Task: estimate the ML-r²SCAN+U result for Ba3Bi2MoO9 (P63/mmc) (at 300 K).
Answer: heat capacity weighted anharmonic linewidth percent of frequency 6.77

Q: What does ML-r²SCAN give for hexagonal Sn₂CaSr (P6₃/mmc)?
A: The interband ε2 (0.5 eV) is 4.6.

Q: What does ML-r²SCAN give for orthorhombic Fe₆Ga₂AlLiB₉ (Pmn2₁)?
A: The elastic constant (C11) is 397 GPa.

Task: estimate the ML-r²SCAN shifted to the HSE06 gap result for K2Sc2P2O (I4/mmm).
Answer: refractive index at 589 nm (along c) 2.88

Q: What does ML-r²SCAN with HSE06 band edges give for the NbNi₃/cadmium telluride (001) contact (remark: this method failed a lab check)?
A: The hole barrier is 0.74 eV.

Q: What does ML-r²SCAN+rVV10 give for UBS2Br2Cl3 (P21)?
A: The cohesive energy is 4.07 eV/atom.

Task: estimate the ML-r²SCAN result for tetragonal Zn₂K₃Cl₂F₅ (I4/mmm).
Answer: electron density of states mass 0.50 m_e

Task: estimate the ML-r²SCAN+rVV10 with HSE06 band edges result for a film of AlInN₂(010) [Pmc2₁] [wurtzite (10-10)] on strontium molybdate (112) [I4₁/a].
Answer: conduction offset (film less substrate) -0.22 eV

Task: estimate the ML-r²SCAN shifted to the HSE06 gap result for K3AgS2 (Ibam).
Answer: efficiency of an ideal solar cell 0.5 μm thick by direct absorption 1.1 %

Task: estimate the ML-r²SCAN+rVV10 result for triclinic HgMn₃LiRbCs₆Se₈ (P1̄).
Answer: estimated band gap with spin-orbit coupling 1.58 eV

Q: What does ML-r²SCAN with HSE06 band edges give for a V_N center in tetragonal BaN₄O₁₆P₂ (I4̄2m) (growth conditions most conducive to defect formation) (remark: further charges may be stable)?
A: The formation energy with Fermi level at valence band top (charge -1) is 6.00 eV.

Task: estimate the ML-r²SCAN result for rhombohedral Co₅TaLa₄ (R3).
Answer: cohesive energy with spin-orbit coupling 4.53 eV/atom